Learned estimates of DFT results for materials that may not exist (not first-principles results).

Task: estimate the ML-r2SCAN+U result for CaV₃Zn₂MoO₁₀ in C2, monoclinic.
Answer: net magnetic moment 0.016 μB/atom

Task: estimate the ML-r2SCAN+rVV10 with HSE06 band edges result for the Fd3̄m Pd₁₃Te₃(100)/P3̄m1 Ba₃MgNb₂O₉(101̄2) interface, coincidence cell 2 (remark: this method failed a lab check).
Answer: hole barrier 3.21 eV

Q: What does ML-r2SCAN + spin-orbit coupling give for Ba₂TiO₄ (barium orthotitanate) in Pbam, orthorhombic?
A: The valence spin splitting is 0.00 meV.

Task: estimate the ML-r2SCAN shifted to the HSE06 gap result for Li2LaEuF8 in I-4.
Answer: refractive index at 589 nm (across c) 1.46